# Approximate values from a learned model for real and hypothetical materials (not calculations)

With ML-DFT-HSE06, we obtain for Sr2MgC6O6N6 (space group R-3) an estimated energy band gap of 5.85 eV.

Calculations on InB10AsN8 (space group P-3m1) with ML-DFT-HSE06 yield an estimated energy band gap of 0.27 eV.

With ML-GW (G0W0 from r²SCAN), we obtain for CsRbGa6In6(NO2)2F40 (space group P-1) an estimated energy band gap of 7.85 eV.

With ML-DFT-HSE06, we obtain for In5SnSb3Te (space group C222_1) an estimated energy band gap of 0.33 eV.